Surrogate-model predictions

1. monoclinic HfO2 (space group P21/c), nearest-neighbor O_i–O_Hf pair: surrogate hybrid DFT (HSE06) pairing energy for O_Hf (q = -2) + O_i (q = -2) -> (O_Hf-O_i) (q = -4) (positive means attraction) 0.5 eV
2. 4H-SiC, nearest-neighbor Ta_C–Cl_Si pair: surrogate hybrid DFT (HSE06) pairing energy for Cl_Si (q = +2) + Ta_C (q = +1) -> (Cl_Si-Ta_C) (q = +3) (positive means attraction) 0.46 eV